Machine-learning estimates, not calculations

cubic InP(111)B with a hexagonal NdGa2(0001) overlayer / ML-r2SCAN+rVV10 (remark: this method failed a lab check: work of separation) / work of separation 2.76 J/m²
fcc Au(110) with a hexagonal NiAs(10-10) overlayer / ML-r2SCAN+rVV10 / work of separation 1.72 J/m²
cubic BaNbO3(110) with a cubic NbO(110) overlayer / ML-r2SCAN+rVV10 / work of separation 2.44 J/m²
Fm-3m Pt(110) on F-43m ZnS(100) / ML-r2SCAN+rVV10 (remark: this method failed a lab check: work of separation) / work of separation 2.11 J/m²
orthorhombic BaCl2(100) with a cubic ZrN(100) overlayer / ML-r2SCAN+rVV10 (remark: this method failed a lab check: work of separation) / work of separation 0.59 J/m²
cubic Ge(111) with a FeB-type ZrGe(001) overlayer / ML-r2SCAN+rVV10 (remark: this method failed a lab check: work of separation) / work of separation 2.29 J/m²
P63/mcm Sc5Ge3(10-10) on Pnma CoB(210) / ML-r2SCAN+rVV10 / work of separation 3.51 J/m²
I4/mcm W5Si3(100) on Fm-3m Li2S(111) / ML-r2SCAN+rVV10 (remark: this method failed a lab check: work of separation) / work of separation 1.26 J/m²
tetragonal Pr2O2Te(101) with a tetragonal WSi2(001) overlayer / ML-r2SCAN+rVV10 (remark: this method failed a lab check: work of separation) / work of separation 1.11 J/m²
P4/mmm CoPt(001) on Pm-3m LaPb3(100) / ML-r2SCAN+rVV10 / work of separation 2.88 J/m²
interface between Pt(111) and Bi2O3(010) (bismite structure) / ML-r2SCAN+rVV10 (remark: this method failed a lab check: a work of adhesion's change between two substrates) / work of separation 0.97 J/m²
R-3 Mo3Te4(01-12) on Fd-3m Y2Ti2O7(110) / ML-r2SCAN+rVV10 (remark: this method failed a lab check: work of separation) / work of separation 0.63 J/m²
interface between Al3Sc(111) and CeO2(111) (fluorite structure) / ML-r2SCAN+rVV10 (remark: this method failed a lab check: a work of adhesion's change between two substrates) / work of separation 1.89 J/m²
L21 Co2FeSi(110) with a hexagonal AuSn(10-11) overlayer / ML-r2SCAN+rVV10 / work of separation 2.37 J/m²
tetragonal CuAlSe2(110) with a cubic PbTiO3(110) overlayer / ML-r2SCAN+rVV10 / work of separation 1.64 J/m²
L12 NbIr3(110) with an orthorhombic Cr3C2(100) overlayer / ML-r2SCAN+rVV10 / work of separation 5.63 J/m²